Neural-network predictions for real and hypothetical materials

When the (0001) surface of Y3AlVS7 (space group P63) is calculated with ML-DFT-r2SCAN, the ionization potential is 4.69 eV.

We ran ML-DFT-r2SCAN on the (0 0 1) surface plane of Sr$_{2}$GeO$_{4}$ (space group I4/mmm, No. 139) and found that its ionization potential is 3.88 eV.

When the (0001) surface plane of ZnNaKS (space group R$\bar{3}$, No. 148) is calculated with ML-DFT-r2SCAN, the ionization potential is 2.28 eV.

When the (310) surface of AgCdInSe3 (space group C2221) is calculated with ML-DFT-r2SCAN, the ionization potential is 5.78 eV.

We ran ML-DFT-r2SCAN on the (0 1 0) surface plane of CuK$_{2}$RbGe$_{3}$B (space group Pnma, No. 62) and found that its ionization potential is 2.42 eV.

When the (1 0 $\bar{1}$) surface plane of Ba$_{4}$GeAt$_{4}$ (space group C2/m, No. 12) is calculated with ML-r²SCAN+rVV10, the ionization potential is 3.25 eV.

We ran ML-DFT-r2SCAN on the (010) surface of Ca2Li3TaO6 (space group C2/m) and found that its ionization potential is 4.80 eV.

We ran ML-DFT-r2SCAN on the (10-10) surface of Lu2ZnCo2O7 (space group P63mc) and found that its ionization potential is 4.64 eV.